Machine-learning estimates, not calculations

We ran ML-estimated r²SCAN+rVV10 on the FeAl3Si2(100) [Pbcn]/Pd2Ge(11-21) [P-62m] interface and found that its interface separation energy is 2.49 J m⁻². We ran ML-estimated r²SCAN+rVV10 on Pm-3n V3Si(111) on P-3m1 La2O3(0001) (remark: this method failed a lab check: work of separation) and found that its interface separation energy is 2.61 J m⁻². We ran ML-estimated r²SCAN+rVV10 on P-6m2 WC(10-10) on P4/mbm Ta3B2(100) and found that its interface separation energy is 5.34 J m⁻². When the MgPd(110) [Pm-3m]/CuAl2(110) [I4/mcm] interface is calculated with ML-estimated r²SCAN+rVV10, the interface separation energy is 2.56 J m⁻². We ran ML-estimated r²SCAN+rVV10 on P-6m2 TaN(10-11) on P6/mmm YCo5(10-10) and found that its interface separation energy is 4.74 J m⁻². We ran ML-estimated r²SCAN+rVV10 on the MoB2(10-14) [R-3m]/Ni2B(101) [I4/mcm] interface and found that its interface separation energy is 3.99 J m⁻². We ran ML-estimated r²SCAN+rVV10 on the W(110)/Ti-terminated Ti2GaC(0001) interface (remark: this method has passed no lab check, and failed one on pairs that react) and found that its work of interfacial separation per unit area is 5.72 J m⁻². We ran ML-estimated r²SCAN+rVV10 on P4/nmm BaHI(001) on Ia-3 Ho2O3(100) and found that its interface separation energy is 0.41 J m⁻². We ran ML-estimated r²SCAN+rVV10 on P63/mmc Mg(10-11) on P42/mnm MgH2(100) (remark: this method failed a lab check: work of separation) and found that its interface separation energy is 0.71 J m⁻². We ran ML-estimated r²SCAN+rVV10 on the ZrAl3(101) [I4/mmm]/Al(110) [Fm-3m] interface and found that its interface separation energy is 2.3 J m⁻². We ran ML-estimated r²SCAN+rVV10 on the TaN(10-10) [P-6m2]/Zr(0001) [P63/mmc] interface and found that its interface separation energy is 3.93 J m⁻². When Pm-3m Ni3Si(110) on P-62m SrAs(10-10) is calculated with ML-estimated r²SCAN+rVV10 (remark: this method failed a lab check: work of separation), the interface separation energy is 2.63 J m⁻². We ran ML-estimated r²SCAN+rVV10 on the PtAl(110) [P213]/Pt5Se4(001) [P21/c] interface and found that its interface separation energy is 1.86 J m⁻². We ran ML-estimated r²SCAN+rVV10 on the Pd4Se(100) [P-421c]/Na2PtO2(001) [Immm] interface (remark: this method failed a lab check: work of separation) and found that its interface separation energy is 1.12 J m⁻². We ran ML-estimated r²SCAN+rVV10 on the HfMo2(110) [Fd-3m]/SrMg(111) [Pm-3m] interface and found that its interface separation energy is 2.45 J m⁻². When P4/mbm V3B2(110) on F-43m BeS(110) is calculated with ML-estimated r²SCAN+rVV10 (remark: this method failed a lab check: work of separation), the interface separation energy is 2.45 J m⁻². When I4/mcm Pt3Ge(112) on Im-3m K(110) is calculated with ML-estimated r²SCAN+rVV10, the interface separation energy is 1.72 J m⁻². We ran ML-estimated r²SCAN+rVV10 on the Ca2Ta2O7(110) [Fd-3m]/GdAlO3(001) [Pnma] interface and found that its interface separation energy is 1.29 J m⁻². When the Nb2AlC(10-10) [P63/mmc]/KAuO2(011) [Pmmm] interface is calculated with ML-estimated r²SCAN+rVV10 (remark: this method failed a lab check: work of separation), the interface separation energy is 2.25 J m⁻². We ran ML-estimated r²SCAN+rVV10 on the Co2B(211) [I4/mcm]/Si(110) [Fd-3m] interface (remark: this method failed a lab check: work of separation) and found that its interface separation energy is 3.72 J m⁻². We ran ML-estimated r²SCAN+rVV10 on the SrAg5(0001) [P6/mmm]/PbO(100) [Pbcm] interface (remark: this method failed a lab check: work of separation) and found that its interface separation energy is 0.62 J m⁻². When the Mo2N(101) [I41/amd]/Cu3Al(100) [Pmmn] interface is calculated with ML-estimated r²SCAN+rVV10, the interface separation energy is 3.9 J m⁻². We ran ML-estimated r²SCAN+rVV10 on the Ti9Se2(010) [Pbam]/V3Ge(100) [Pm-3n] interface and found that its interface separation energy is 3.04 J m⁻². We ran ML-estimated r²SCAN+rVV10 on Pm-3m Sc3InN(110) on Pm-3m Ni3Si(110) and found that its interface separation energy is 3.89 J m⁻². We ran ML-estimated r²SCAN+rVV10 on the Zr(10-11) [P63/mmc]/TiC(100) [Fm-3m] interface and found that its interface separation energy is 3.74 J m⁻². We ran ML-estimated r²SCAN+rVV10 on the Pm(0001) [P63/mmc]/Ta2Ni(110) [I4/mcm] interface and found that its interface separation energy is 3.6 J m⁻². We ran ML-estimated r²SCAN+rVV10 on Pm-3m Ba3SnO(111) on P63/mmc Ti2AlN(0001) and found that its interface separation energy is 2.33 J m⁻². When the HfW2(110) [Fd-3m]/Te(10-10) [P3121] interface is calculated with ML-estimated r²SCAN+rVV10 (remark: this method failed a lab check: work of separation), the interface separation energy is 3.35 J m⁻². We ran ML-estimated r²SCAN+rVV10 on P6/mmm TaB2(0001) on Fm-3m SrCl2(111) (remark: this method failed a lab check: work of separation) and found that its interface separation energy is 0.67 J m⁻². We ran ML-estimated r²SCAN+rVV10 on the V(111) [Im-3m]/MoS2(0001) [R3m] interface (remark: this method failed a lab check: work of separation) and found that its interface separation energy is 2.17 J m⁻². When Pm-3m HoMg(100) on P63/mmc TlInS2(10-10) is calculated with ML-estimated r²SCAN+rVV10 (remark: this method failed a lab check: work of separation), the interface separation energy is 2.85 J m⁻². We ran ML-estimated r²SCAN+rVV10 on the SrMg(110) [Pm-3m]/ThN(100) [Fm-3m] interface and found that its interface separation energy is 1.15 J m⁻².